Task: estimate the ML-r2SCAN result for VDyO₄ in I4₁/amd, #141 (at 300 K).
Answer: anharmonic phonon linewidth as a percentage of phonon frequency (weighted by heat capacity) 2.01

Q: What does ML-r2SCAN+rVV10 give for BiLaOSe₂ in P1̄, #2 (at 300 K)?
A: The anharmonic phonon linewidth as a percentage of phonon frequency (weighted by heat capacity) is 3.16.

Q: What does ML-r2SCAN+rVV10 give for Mo₂ZrO₈ in C2/m, #12 (at 300 K)?
A: The anharmonic phonon linewidth as a percentage of phonon frequency (weighted by heat capacity) is 5.09.

Task: estimate the ML-r2SCAN+rVV10 result for ErPSe4 in P-1 (at 300 K).
Answer: anharmonic phonon linewidth as a percentage of phonon frequency (weighted by heat capacity) 1.85

Q: What does ML-r2SCAN give for Ga₄GeO₄ in Cmc2₁, #36 (at 300 K)?
A: The anharmonic phonon linewidth as a percentage of phonon frequency (weighted by heat capacity) is 1.46.

Task: estimate the ML-r2SCAN+rVV10 result for Bi₂LiNaSe₄ in P2/m, #10 (at 300 K).
Answer: anharmonic phonon linewidth as a percentage of phonon frequency (weighted by heat capacity) 7.52

Q: What does ML-r2SCAN give for SnFeLi₂Se₄ in I4̄2m, #121 (at 300 K)?
A: The anharmonic phonon linewidth as a percentage of phonon frequency (weighted by heat capacity) is 1.27.

Task: estimate the ML-r2SCAN+rVV10 result for Hg₂Zn₄Na₃K₃As₆ in Pm, #6 (at 300 K).
Answer: anharmonic phonon linewidth as a percentage of phonon frequency (weighted by heat capacity) 4.75

Task: estimate the ML-r2SCAN+rVV10 result for AgYCaS₃ in P2₁/m, #11 (at 300 K).
Answer: anharmonic phonon linewidth as a percentage of phonon frequency (weighted by heat capacity) 4.92

Task: estimate the ML-r2SCAN result for Be₃La₃BAs₄O₁₁ in Pnma, #62 (at 300 K).
Answer: anharmonic phonon linewidth as a percentage of phonon frequency (weighted by heat capacity) 1.97

Task: estimate the ML-r2SCAN+rVV10 result for YBOS2 in P4/nmm (at 300 K).
Answer: anharmonic phonon linewidth as a percentage of phonon frequency (weighted by heat capacity) 1.68

Task: estimate the ML-r2SCAN+U result for CuFeCrKO₅ in P1, #1 (at 300 K).
Answer: anharmonic phonon linewidth as a percentage of phonon frequency (weighted by heat capacity) 2.71

Task: estimate the ML-r2SCAN+rVV10 result for NaTmTe₂ in P4̄2₁m, #113 (at 300 K).
Answer: anharmonic phonon linewidth as a percentage of phonon frequency (weighted by heat capacity) 2.27

Task: estimate the ML-r2SCAN result for HgGa2SeS3 in P1 (at 300 K).
Answer: anharmonic phonon linewidth as a percentage of phonon frequency (weighted by heat capacity) 2.08

Task: estimate the ML-r2SCAN+rVV10 result for UB₂Se₆ in C2/c, #15 (at 300 K).
Answer: anharmonic phonon linewidth as a percentage of phonon frequency (weighted by heat capacity) 1.80

Task: estimate the ML-r2SCAN+U result for Li₂MoP₂O₈ in P1̄, #2 (at 300 K).
Answer: anharmonic phonon linewidth as a percentage of phonon frequency (weighted by heat capacity) 2.34

Q: What does ML-r2SCAN give for ScPbNbO6 in P42nm (at 300 K)?
A: The anharmonic phonon linewidth as a percentage of phonon frequency (weighted by heat capacity) is 2.26.

Q: What does ML-r2SCAN give for AlLiAs₂O₇ in C2, #5 (at 300 K)?
A: The anharmonic phonon linewidth as a percentage of phonon frequency (weighted by heat capacity) is 3.19.

Q: What does ML-r2SCAN+U give for CaCo(PtO3)2 in P-31c (at 300 K)?
A: The anharmonic phonon linewidth as a percentage of phonon frequency (weighted by heat capacity) is 0.97.

Q: What does ML-r2SCAN give for CuAg₂AsS₄ in I4̄, #82 (at 300 K)?
A: The anharmonic phonon linewidth as a percentage of phonon frequency (weighted by heat capacity) is 7.34.

Task: estimate the ML-r2SCAN result for MoPd₂O₅ in C2/m, #12 (at 300 K).
Answer: anharmonic phonon linewidth as a percentage of phonon frequency (weighted by heat capacity) 2.29

Task: estimate the ML-r2SCAN result for MgCd2BeS4 in Pc (at 300 K).
Answer: anharmonic phonon linewidth as a percentage of phonon frequency (weighted by heat capacity) 1.30

Task: estimate the ML-r2SCAN result for Mo₂AlNaO₈ in R3̄, #148 (at 300 K).
Answer: anharmonic phonon linewidth as a percentage of phonon frequency (weighted by heat capacity) 5.44

Q: What does ML-r2SCAN give for C₁₅H₁₄BrNO₃ in P1̄, #2 (at 300 K)?
A: The anharmonic phonon linewidth as a percentage of phonon frequency (weighted by heat capacity) is 4.50.

Q: What does ML-r2SCAN+rVV10 give for In₄MnZnTe₈ in Cm, #8 (at 300 K)?
A: The anharmonic phonon linewidth as a percentage of phonon frequency (weighted by heat capacity) is 1.46.

Task: estimate the ML-r2SCAN result for Cs₂PdSe₂O₈ in P1̄, #2 (at 300 K).
Answer: anharmonic phonon linewidth as a percentage of phonon frequency (weighted by heat capacity) 6.25

Task: estimate the ML-r2SCAN result for In₂ZnSeS₃ in P1, #1 (at 300 K).
Answer: anharmonic phonon linewidth as a percentage of phonon frequency (weighted by heat capacity) 1.17

Q: What does ML-r2SCAN give for ZnMg₃HfC₂O₁₀ in P2, #3 (at 300 K)?
A: The anharmonic phonon linewidth as a percentage of phonon frequency (weighted by heat capacity) is 2.61.

Task: estimate the ML-r2SCAN result for Ga₂CdSeS₃ in P1, #1 (at 300 K).
Answer: anharmonic phonon linewidth as a percentage of phonon frequency (weighted by heat capacity) 1.18

Q: What does ML-r2SCAN give for LuTb₂AsO₆ in P2₁/c, #14 (at 300 K)?
A: The anharmonic phonon linewidth as a percentage of phonon frequency (weighted by heat capacity) is 3.32.

Q: What does ML-r2SCAN+U give for CaCuTi₂O₆ in R3̄, #148 (at 300 K)?
A: The anharmonic phonon linewidth as a percentage of phonon frequency (weighted by heat capacity) is 3.15.

Q: What does ML-r2SCAN+rVV10 give for Tc₂Mn₂MgF₁₇ in P4̄, #81 (at 300 K)?
A: The anharmonic phonon linewidth as a percentage of phonon frequency (weighted by heat capacity) is 4.42.